Rough figures, taken from calculations and perturbed at random.

With approximate DFT-HSE06, the E<sub>b</sub> (positive if bound) for (In<sub>Si</sub>-P<sub>Si</sub>)<sup>0</sup> formed from In<sub>Si</sub><sup>1-</sup> + P<sub>Si</sub><sup>1+</sup> for a pair made of phosphorus on a lattice site and indium on a lattice site in elemental silicon-I is 0.94 eV.
With approximate DFT-r2SCAN, the E<sub>b</sub> (positive if bound) for (Ti<sub>Si</sub>-V<sub>Si</sub>)<sup>4-</sup> formed from Ti<sub>Si</sub><sup>0</sup> + V<sub>Si</sub><sup>4-</sup> for Ti on Si's site next to a vacancy of Si in beta-Si3N4 (P63/m) (remark: Ti_Si–v_Si(-4) may not be converged; Ti_Si–v_Si can rearrange into a lower defect; v_Si(-4) may not be converged; v_Si can rearrange into a lower defect) is about 1.6 eV.
Using approximate DFT-HSE06, we find that the (0/2-) transition level above the valence band for a pair made of phosphorus at the silicon position and phosphorus at the silicon position in sinoite (disilicon dinitride oxide) is about 5.62 eV.
At the approximate r2SCAN+rVV10 level, the ideal work of separation for the Co(0001)–rock salt-structured NaF(001) interface (remark: this method failed a lab check: a work of adhesion's change between two substrates) is 0.51 J/m2.
For Ge(100) grown on Ba<sub>2</sub>ZnN<sub>2</sub>(001), the approximate r2SCAN+rVV10 ideal work of separation is 2.59 J/m2.
Within the approximate DFT-HSE06 approximation, the E<sub>b</sub> (positive if bound) for (P<sub>S</sub>-V<sub>S</sub>)<sup>1-</sup> formed from P<sub>S</sub><sup>1-</sup> + V<sub>S</sub><sup>0</sup> for P on S's site next to a vacancy of S in 2H-MoS2 (P63/mmc) takes the value about -0.1 eV.
Estimated dopant segregation energy (interface minus Si bulk) for substitutional Bi on Ge or Si sites at the Si<sub>0.75</sub>Ge<sub>0.25</sub>/Si(110) interface (1.19 × 10¹⁴ atoms per square centimeter) (remark: the alloy is an ordered stand-in) (approximate DFT-r2SCAN): about -0.03 eV.
Checked the approximate DFT-r2SCAN energy at the N site in the second atomic layer of GaN relative to the main interface site for selenium substituted for nitrogen at the interface of AlN grown on GaN(0001) (2.85 × 10¹⁴ atoms per square centimeter) and got 0.11 eV.
For the valence band lineup (first layer measured from the second layer) of Si0.5Ge0.5/Si0.25Ge0.75 on Si0.25Ge0.75(001), approximate HSE06+SOC yields -0.2 eV.
The conduction band lineup (top layer measured from the bottom layer) obtained with approximate r2SCAN+rVV10 with HSE06 band edges for WTe2 on HfS2 (remark: unreliable, as it has next to no gap) is 1.2 eV.
The approximate r2SCAN+rVV10 with HSE06 band edges value of the conduction band lineup (film measured from the substrate) for the trigonal La<sub>2</sub>O<sub>3</sub>(01-11)/ZnSnF<sub>6</sub>(01-12) heterointerface is 2.76 eV.
For Si replacing Ga or In at the interface of In<sub>0.5</sub>Ga<sub>0.5</sub>P grown on GaAs(001) (1.56 × 10¹⁴ atoms per square centimeter), the approximate DFT-r2SCAN substitutional impurity energy on the gallium site in the bulk region of In<sub>0.5</sub>Ga<sub>0.5</sub>P, referenced to the principal interface site is about 0.11 eV.
We consider interstitial hafnium diffusion in α-quartz silicon(IV) oxide (q = +2) (remark: The lowest form's or the saddle's largest moves, in the smaller cell and then in HSE06, add up to over 0.8 Å, so HSE06's value is less sure; At the highest saddle the closed shell isn't the lowest electronic state), for which the approximate DFT-r2SCAN E<sub>mig</sub> along [0 0 1] is 1.74 eV.
The ideal work of separation for Fm-3m Ir(111) on Pm-3n Nb3Te(111), according to approximate r2SCAN+rVV10, is about 4.78 J/m2.
The approximate r2SCAN with HSE06 band edges prediction for the E<sub>F</sub> − E<sub>v</sub> at the interface of the largely disordered PbRu–ZrO<sub>2</sub> interface, with 2 interfacial O atoms per nm² (remark: a learned potential made the glass; doubtful) is about 3.02 eV.
In the case of H as an interstitial at the interface of In0.5Ga0.5As on InP(001) (1.43×10¹⁴ per cm²), the dopant energy in bulk In<sub>0.5</sub>Ga<sub>0.5</sub>As relative to bulk InP from approximate DFT-HSE06 is -0.1 eV.
